{"formula": "Ca2ThSb3Rh3", "sg": "Pnma", "xc": "ML-HSE06", "predicted band gap [eV]": 0.00}
{"formula": "monoclinic Ce₃Th₄O₁₄", "sg": "C2/m, monoclinic", "xc": "ML-r²SCAN", "bulk modulus [GPa]": 189}